Estimates from a network trained on simulations for real and hypothetical materials.

We ran ML-DFT-r2SCAN on Hf2NbNi [P4/mmm] and found that its elastic constant C33 is 189 GPa.

When Sc₈Ag₂Ge [C2/m] is calculated with ML-DFT-r2SCAN, the elastic constant C33 is 114 GPa.

When GaMgF₄ [R3̄] is calculated with ML-DFT-r2SCAN, the elastic constant C33 is 106 GPa.

We ran ML-DFT-r2SCAN on Nd2Se3 [Fddd] and found that its elastic constant C33 is 75 GPa.

When La3GaAl3Mg2 [P-62m] is calculated with ML-DFT-r2SCAN, the elastic constant C33 is 93 GPa.

When Gd₂CoGeSi [C2/m] is calculated with ML-DFT-r2SCAN, the elastic constant C33 is 162 GPa.

We ran ML-DFT-r2SCAN on NdNi₂P₂ [I4/mmm] and found that its elastic constant C33 is 184 GPa.

We ran ML-DFT-r2SCAN on Ru₂MgIn₅ [Pbam] and found that its elastic constant C33 is 162 GPa.

We ran ML-DFT-r2SCAN on PdAg₂Al₆ [Amm2] and found that its elastic constant C33 is 160 GPa.

When Sc₃N [Cmcm] is calculated with ML-DFT-r2SCAN, the elastic constant C33 is 186 GPa.

When Ca₂AlB₃ [Imm2] is calculated with ML-DFT-r2SCAN, the elastic constant C33 is 144 GPa.

When Sc2MoNi3 [P4/mmm] is calculated with ML-DFT-r2SCAN, the elastic constant C33 is 200 GPa.